Machine-learning estimates, not calculations

Calculations on the Cu3Au(111)–vanadium nitride (001) (rock salt type) interface with estimated r²SCAN+rVV10 (remark: this method has passed no lab check, and failed one on pairs that react) yield an interfacial cleavage energy of 1.66 J/m^2.
With estimated r²SCAN+rVV10, we obtain for zirconium monotelluride (10-10) [P-6m2] on top of lanthanum scandate (001) [Pnma] (remark: this method failed a lab check: work of separation) a work of separation (WoS) of 0.47 J/m^2.